Crystal & Symmetry & System & Theory & Remark & Result \\
\hline
Er2Mn3Co4B6 & R-3m & - & ML-r2SCAN meta-GGA & 4f moments left out & unsigned degree of spin polarisation at EF 0.8 % \\
trigonal ordered Mg0.5Zn0.5S & No. 156 & - & ML-r2SCAN meta-GGA & - & ab-plane effective electron mass 0.230 m_0 \\
In0.1875Al0.8125As0.375P0.625/In0.0625Al0.125Ga0.8125P heterojunction, coherently strained to (001)-oriented GaAs & - & - & ML-HSE06 + SOC & - & predicted band gap Eg of the second layer 1.72 eV \\
tetragonal Ba2Ni4AlP3 (barium nickel aluminum phosphide) & No. 115 & - & ML-r2SCAN meta-GGA & - & lowest plasmon energy 13.4 eV \\
orthorhombic La2TeS2 & No. 36 & at T = 300 K & ML-r2SCAN meta-GGA & - & percent of heat-carrying phonon scattering due to four-phonon processes 7.5 \\
CaMn2F10 & C2 & - & ML-r2SCAN+U shifted to the HSE06 gap & - & predicted E_onset − Eg 0.156 eV \\
Ru8V2Sb & C2/m & - & ML-r2SCAN meta-GGA & - & cohesive energy including spin-orbit coupling 5.54 eV atom⁻¹ \\
tetragonal Ca-Al-Bi compound Ca2AlBi4 & No. 139 & - & ML-r2SCAN+rVV10 & - & daylight transmittance of a 10 nm film 31.8 % \\